Surrogate-model predictions

Crystal & Space group & System & Theory & Remark & Result \\
\hline
monoclinic HfO2 & - & complex of a Fe_Hf substitution and a Cu_i interstitial & ML-HSE06 & - & fixed-charge binding energy (q = -1) 1.29 eV \\
HfZrO4 & Pc & Ag on Hf's site next to interstitial Zr, an ordered alloy & estimated HSE06 & - & binding energy of the neutral pair 10.81 eV \\
α-quartz SiO2 & - & first-neighbour pair formed by one Ga atom in place of a host O atom and the Zn-on-Si substitution & ML-predicted HSE06 & - & binding energy (positive if they attract) (Ga_O(+2) + Zn_Si(0) → Ga_O–Zn_Si(+2)) 6.85 eV \\
TiO2 & I41/amd & Mn_i carrying total charge +2, anatase & ML-estimated r2SCAN & - & diffusion barrier 0.77 eV \\
SnO2 & P42/mnm & Fe_Sn with a neighbouring V_Sn in charge state -3, rutile & ML-predicted HSE06 & - & hopping barrier for long-range diffusion 2.52 eV \\
alpha-Al2O3 & - & In on Al's site next to Li on Al's site & ML-HSE06 & - & binding energy with the Fermi level at mid-gap 0.13 eV \\
monoclinic ZrO2 & - & Mg on Zr's site next to Sn on Zr's site & ML-predicted HSE06 & shallow levels aren't counted & transition level above valence band (-2/-4) 4.45 eV \\
4H-SiC & - & 1NN complex of one Cl atom in place of a host C atom with the As_C substitutional defect & ML-predicted HSE06 & - & binding energy (positive if they attract) (between neutral defects) 0.59 eV \\
cubic BN & - & one Li atom in an interstitial position as a nearest neighbour of the Co_i defect & ML-estimated HSE06 & - & charge-conserving binding energy for Co_i(-1) + Li_i(+1) → Co_i–Li_i(0) 1.97 eV \\
zinc-blende GaAs & - & complex of an extra K atom between lattice sites and a single W atom replacing Ga at nearest-neighbour separation & estimated HSE06 & - & association energy for W_Ga(-1) + K_i(+1) → W_Ga–K_i(0) 0.58 eV \\
zinc-blende AlAs & - & N_As-Co_i complex & ML-predicted HSE06 & shallow levels aren't counted & 0/-1 thermodynamic level (from VBM) 2.02 eV \\
In0.5Ga0.5As, with In and Ga in alternate (001) planes (the real alloy is mostly random) & - & F on the As sublattice with a single Ti atom replacing Ga as its nearest neighbour & ML-estimated HSE06 & - & binding energy associated with F_As(+2) + Ti_Ga(+1) → F_As–Ti_Ga(+3) -0.3 eV \\
β-Si3N4 & - & nearest-neighbour pair of one Na atom in place of a host Si atom and O at an interstitial site & ML-HSE06 & shallow levels aren't counted & 0/-1 charge-state transition energy above the VBM 1.19 eV \\
monoclinic Ga2O3 & - & Ca occupying one Ga site and the Ni_i defect side by side & ML-HSE06 & shallow levels aren't counted & 0/-1 charge-state transition energy above the VBM 3.62 eV \\
InGaZnO4 & P2/m & substitutional P on the In sublattice beside substitutional In on the Ga sublattice, an ordered alloy & ML-estimated HSE06 & shallow levels aren't counted & ε(+2/0) referenced to the valence band edge 2.73 eV \\
germanium & - & Sb on Ge moving with a neighbouring V_Ge carrying total charge 0 & ML-predicted HSE06 & - & migration energy 0.92 eV \\
wurtzite GaN & - & nearest-neighbor pair of a Cu_i interstitial and Mo at a Ga site & ML-predicted HSE06 & - & reaction energy gain for Mo_Ga(+2) + Cu_i(+1) → Mo_Ga–Cu_i(+3) -0.58 eV \\
zinc-blende SiGe & - & interstitial H next to interstitial N, an ordered alloy & ML-predicted HSE06 & - & binding energy (attraction positive) for H_i(+1) + N_i(-1) → H_i–N_i(0) 1.97 eV \\
hexagonal La2O3 & - & interstitial C atom with a single Na atom replacing La as its nearest neighbour & ML-HSE06 & - & binding energy (positive if they attract) (Fermi level at mid-gap) 2.34 eV \\
2H-AlN & - & nearest-neighbor pair of Zr in place of one Al atom and a P_Al substitution & ML-estimated HSE06 & - & binding energy (positive if they attract) (P_Al(+2) + Zr_Al(+1) → P_Al–Zr_Al(+3)) -0.9 eV \\
zinc-blende GaP & - & Zr_Ga-P_i pair & ML-HSE06 & - & binding energy evaluated at the conduction band's bottom 0.85 eV \\
c-Si & - & Pd on Si's site next to a vacancy of Si & ML-estimated HSE06 & - & charge-neutral pair binding energy 2.36 eV \\
fluorite CaF2 & - & first-neighbour pair formed by the Li-on-Ca substitution and substitutional Y on the Ca site & ML-HSE06 & shallow levels aren't counted & transition level above valence band (+1/0) 1 eV \\